Surrogate-model predictions

According to ML-predicted r²SCAN+rVV10, a hexagonal Mg(10-10)/tetragonal MgH2(101) junction (remark: this method failed a lab check: work of separation) has a W_sep of 0.73 J m⁻².
According to ML-predicted r²SCAN+rVV10, an α-Pt2Si(100)/tetragonal BaCu2O2(001) junction (remark: this method failed a lab check: work of separation) has a W_sep of 1.4 J m⁻².
At the ML-predicted r²SCAN+rVV10 level, a cubic NaBr(100)/cubic MgS(100) junction shows a W_sep of 0.23 J m⁻².
At the ML-predicted r²SCAN+rVV10 level, a cubic MgAg(110)/hexagonal Cr2AlC(0001) junction shows a W_sep of 3.03 J m⁻².
According to ML-predicted r²SCAN+rVV10, Pm-3n V3Sb(100) on P-62m Pt2Ge(10-10) has a W_sep of 4.23 J m⁻².
According to ML-predicted r²SCAN+rVV10, a cubic ZrRu(100)/tetragonal TiAlN2(001) [rock salt (100)] junction has a W_sep of 3.67 J m⁻².
According to ML-predicted r²SCAN+rVV10, a CrB-type TaB(010)/anti-ThCr2Si2-type La2BiO2(103) junction has a W_sep of 2.61 J m⁻².
At the ML-predicted r²SCAN+rVV10 level, Fm-3m Cs2PtCl6(111) on P63mc InN(0001)B shows a W_sep of 0.71 J m⁻².
According to ML-predicted r²SCAN+rVV10, a rhombohedral PdCoO2(0001)/rhombohedral B(11-20) junction (remark: this method failed a lab check: work of separation) has a W_sep of 4.71 J m⁻².
According to ML-predicted r²SCAN+rVV10, a cubic CdTe(111)B/trigonal BaMg2As2(0001) junction has a W_sep of 0.81 J m⁻².
According to ML-predicted r²SCAN+rVV10, a hexagonal AlN(11-20)/M'-GdTaO4(001) junction has a W_sep of 3.01 J m⁻².
At the ML-predicted r²SCAN+rVV10 level, an orthorhombic Pb2OClF(111)/tetragonal BaS3(100) junction shows a W_sep of 0.62 J m⁻².